- Ge6SiO8 in P63mc: ML-hybrid DFT (HSE06) electronic permittivity 4.08
- I-4 ZnIn2Te4(100) on P4/nmm BaZrN2(001): ML-r²SCAN+rVV10 (remark: this method failed a lab check) work of separation 0.46 J/m²
- In0.75Al0.25As/In0.25Al0.3125Ga0.4375Sb on InP(001): ML-HSE06 + SOC (remark: this method failed a lab check) hole barrier from the first layer into the second -0.90 eV
- SnGaTaZrGe2 in P4/nmm, (001) facet: ML-DFT (r2SCAN) work function 4.53 eV
- amorphous boron silicon titanium lanthanum oxide (Si/(B+Si+Ti+La) = 0.25, Ti/(B+Si+Ti+La) = 0.13, La/(B+Si+Ti+La) = 0.13): ML-r²SCAN+rVV10 (remark: a learned potential made the glass) formation energy -2.92 eV/atom
- VNi2S3 homobilayer: ML-r²SCAN+rVV10 (remark: this method failed a lab check) work of separation 0.367 J/m²
- Al2Pt2MgLi in P-3m1, (01-11) facet: ML-DFT (r2SCAN) work function 3.72 eV
- amorphous Te-Ge-Ba-Se (18 at.% Ge, 12 at.% Ba and 9 at.% Se, balance Te): ML-r²SCAN+rVV10 (remark: a learned potential made the glass) formation energy -0.23 eV/atom
- TiZnNa2S4 in I-4: ML-DFT (r2SCAN) formation energy -1.30 eV/atom
- Sb(0001) on ZnGa2O4(001) (spinel structure): ML-r²SCAN+rVV10 with HSE06 band edges electron barrier 1.25 eV
- Y8P4Bi3S in R-3m: ML-DFT (r2SCAN) plasma frequency 3.10 eV
- amorphous B-Te-Ge-Se (35 at.% Te, 8 at.% Ge and 8 at.% Se, balance B): ML-r²SCAN+rVV10 (remark: a learned potential made the glass) Young's modulus 50.0 GPa
- hexagonal BN (0001) with a Pd3S (001) overlayer: ML-r²SCAN+rVV10 (remark: this method failed a lab check) work of separation 0.62 J/m²
- Y2O3 (110)–Pt3Sn (111) interface: ML-r²SCAN+rVV10 (remark: this method failed a lab check) work of separation 1.41 J/m²
- SnRu2Ce2 in Cmmm, (151) facet: ML-DFT (r2SCAN) work function 3.17 eV
- SrSeO4 in I4_1/a: ML-r²SCAN+rVV10 estimated band gap 4.58 eV
- Tc in Cu at 450 K: ML-DFT (r2SCAN) free energy of segregation to grain boundaries -0.30 eV
- MgNiZrO4 in P4/nmm: ML-r²SCAN+U mean electron effective mass 0.83 m_e
- Fe2ZrSc in R-3m: ML-DFT (r2SCAN) phonon-limited resistivity at 300 K 36.6 μΩ cm
- amorphous SiO2 with an AlTc overlayer: ML-DFT (r2SCAN) (remark: a learned potential made the glass) unrelaxed work of separation 0.83 J/m²
- Ti5SiSb2 in I4/mcm, (112) facet: ML-RPBE adsorption energy of N by RPBE -2.63 eV
- CrInSr3O6 in R-3c, at 300 kelvin: ML-DFT (r2SCAN) isotopically pure lattice thermal conductivity 6.0 W/(m K)
- amorphous aluminum scandium silicon tantalum oxide (Sc/(Al+Sc+Si+Ta) = 0.11, Si/(Al+Sc+Si+Ta) = 0.09, Ta/(Al+Sc+Si+Ta) = 0.05): ML-hybrid DFT (HSE06) (remark: a learned potential made the glass) estimated gap with tail states 5.35 eV
- BaP2O6 in Cmce: ML-hybrid DFT (HSE06) estimated band gap 7.10 eV